| Formula | Space group | Method | Result |
|---|---|---|---|
| CoInF₆ | P6/m | ML-r2SCAN+U | saturation magnetisation μ_0M_s 0.00 T |
| C₇H₆ClN₅ | P2₁/c | ML-r2SCAN + spin-orbit coupling | valence-band spin splitting 0.0 meV |